At the ML-HSE06 level, a H interstitial defect (H$_\text{i}$) in monoclinic BIT (remark: further charges may be stable) shows a transition level above valence band (+1/0) of 3.16 eV.

At the ML-r2SCAN level, rhombohedral Pt$_3$CoNb$_3$Li$_2$ [R$\bar{3}$m, #166] shows an energy of formation of -0.47 eV/atom.

According to an ML model of the study of adsorption in HSE06 (starting from r2SCAN's structures), the (100) face of orthorhombic CdO$_2$ (cadmium peroxide) [Pbca, #61] has an adsorption energy of H by HSE06 of -0.38 eV.

According to ML-r2SCAN, an AlCu/a-ZrO$_2$ gate stack (remark: a learned potential made the glass; this method failed a lab check) has an effective work function of 3.74 eV.

At the ML-r2SCAN level, Ba2BeO3 [P-1] shows a static permittivity of 18.1.

At the ML-r2SCAN+rVV10 level, a-HfScAlO$_x$N$_y$ (Hf:Sc:Al = 68:22:10, O:N = 50:50) (remark: a learned potential made the glass) shows a density of 8.27 g/cm³.

According to ML-r2SCAN, a crystalline Ni$_3$Ti/a-HfO$_2$ gate stack, interfacial oxygen 7 nm⁻² (remark: a learned potential made the glass; this method failed a lab check) has an effective work function of 4.51 eV.

At the ML-r2SCAN with HSE06 band edges level, substitutional In on the Ge site (In$_\text{Ge}$) in krieselite (Al$_2$GeO$_4$F$_2$) (in the growth regime where the defect forms most readily) (remark: further charges may be stable) shows a formation energy with Fermi level in mid gap of 1.76 eV.